Estimates, from a fitted model

# ML-estimated average volume per atom [Å³]; ML-estimated bulk modulus [gigapascals]; ML-estimated indentation hardness [GPa]; ML-estimated highest optical phonon frequency [THz]
Sr0.25Ba0.75NiF4 13.98 60 2.53 15.6
BAg8C5NO 15.23 67 3.02 50.4
NaTeO4 13.37 46.9 1.99 25.4
K4Zr2S3O15 14.45 52 3.22 34.8
CsSeNO3F4 [P1] 16.65 13.0 0.64 41.1
Li2C2S4 17.19 22.4 1.31 37.6
H2MoO4 11.37 29.1 2.46 71.9
LaMgO3 12.16 140 8.4 19.7